Estimates, from a fitted model

# ML-estimated ionisation potential [eV]; ML-estimated characteristic Debye temperature [kelvin]; ML-estimated atomic volume [Å³]
SrBe2P2 | 4.18 501 17.25
BaZnSeF | 4.80 250 22.0
PbI4 | 6.42 96.7 44.2
AgPTe3 | 5.34 125 28.9
CCl3HgNO6 | 8.24 160 17.59
SnH6SI3N | 5.45 144 20.6
SrCeMg2P3 | 4.21 347 23.7